Machine-learning estimates, not calculations

hafnon, HfSiO4, single Be interstitial paired with substitutional B on the Si site at nearest-neighbour distance by estimated HSE06 => complex binding energy for total charge -1 0.39 eV
zinc-blende SiGe in F-43m, B at a site normally held by Si in the first coordination shell of the Co_i defect, an ordered alloy by ML-HSE06 => binding energy (positive if they attract) (Fermi level at the conduction band's bottom) 0.43 eV
alpha-quartz SiO2, single S atom replacing O paired with Li substituting for Si at nearest-neighbour distance by ML-predicted HSE06 => binding energy of the pair in charge state -3 0.96 eV
CuAu-I ordered InGaAs2 in P-4m2, Zn occupying one Ga site and Al at a site normally held by Ga side by side, an ordered alloy by ML-HSE06 => equilibrium binding energy at the conduction band's bottom -0.02 eV
zinc-blende CdTe, Al atom occupying a Cd site paired with interstitial H by ML-HSE06 => energy gain upon Al_Cd(+1) + H_i(-1) → Al_Cd–H_i(0) 0.77 eV
rhombohedral LaAlO3 in R-3c, Ca on La's site next to Hf on Al's site by estimated HSE06 => charge-conserving binding energy for Ca_La(+1) + Hf_Al(+1) → Ca_La–Hf_Al(+2) 0.06 eV
sinoite (Si2N2O), Al_Si-Hf_Si complex by estimated HSE06 => binding energy for Al_Si(0) + Hf_Si(0) → Al_Si–Hf_Si(0) 0.24 eV
theta-Al2O3, As atom occupying an Al site next to P on the Al site by estimated HSE06 => binding energy (positive if they attract) (As_Al(0) + P_Al(+2) → As_Al–P_Al(+2)) 0.41 eV
germanium, Se in place of one Ge atom paired with Te at a Ge site by ML-HSE06 => energy released by the reaction Se_Ge(+2) + Te_Ge(+2) + 2 e⁻ → Se_Ge–Te_Ge(+2) 0.19 eV
tetragonal SrTiO3, Be_Ti-Te_O pair by estimated HSE06 => complex binding energy with E_F at the conduction band's bottom 0.91 eV
GaSb-I, As-on-Ga substitution and a single Ga vacancy side by side by ML-predicted HSE06 => defect-pair binding energy for As_Ga(+1) + v_Ga(-2) → As_Ga–v_Ga(-1) 1.11 eV
rutile TiO2 in P42/mnm, Mg_Ti-Zn_Ti complex by surrogate HSE06 => fixed-charge binding energy (q = -4) -0.26 eV
zinc-blende GaAs in F-43m, nearest-neighbour configuration of P substituting for As and Ga on the As sublattice by ML-HSE06 => equilibrium binding energy at the conduction band's bottom 0.07 eV
wurtzite GaN, substitutional Cd on the Ga sublattice next to an extra, interstitial Cl atom by ML-estimated HSE06 => binding energy (positive if they attract) (Cd_Ga(0) + Cl_i(+1) → Cd_Ga–Cl_i(+1)) 0.48 eV
zircon, ZrSiO4, Fe_Si substitution beside Be substituting for Si by estimated HSE06 => pair binding energy at total charge -4 -1.18 eV
m-ZrO2, Ga atom occupying a Zr site next to an O_i interstitial by ML-estimated HSE06 => energy lowering upon pairing, Ga_Zr(-1) + O_i(0) → Ga_Zr–O_i(-1) 0.44 eV
HfZrO4 in Pc, first-neighbour pair formed by Mn at an interstitial site and a single Mg atom replacing Hf, an ordered alloy by ML-estimated HSE06 => binding energy (attraction positive) for Mg_Hf(-2) + Mn_i(-1) → Mg_Hf–Mn_i(-3) 0.01 eV
2H-WSe2 in P63/mmc, nearest-neighbour pair of one Cl atom in place of a host Se atom and the Te_Se substitutional defect by ML-HSE06 => equilibrium binding energy at the valence band's top 0.07 eV
2H-MoS2 in P63/mmc, Fe interstitial as a nearest neighbour of the V_S defect by surrogate HSE06 => charge-conserving binding energy for v_S(0) + Fe_i(+1) → v_S–Fe_i(+1) 1.59 eV
β-Ga2O3, Sr_Ga-Ta_Ga pair by ML-predicted HSE06 => binding energy when E_F lies at the host's own trapped hole's level 0.07 eV
w-AlN, Cl at a site normally held by N and the Cl-on-N substitution side by side by ML-predicted HSE06 => pair binding energy for a Fermi level at mid-gap -1.63 eV
rutile SnO2, Cl occupying one O site immediately neighbouring a single P atom replacing O by estimated HSE06 => binding energy evaluated at the conduction band's bottom 0.73 eV
4H-SiC, Mg at a site normally held by C as a nearest neighbour of an extra Li atom between lattice sites by ML-predicted HSE06 => binding energy when E_F lies at mid-gap 1.55 eV
cubic Sc2O3 in Ia-3, substitutional Al on the Sc site with interstitial Ni as its nearest neighbour by ML-HSE06 => binding energy for E_F pinned at the conduction band's bottom 0.62 eV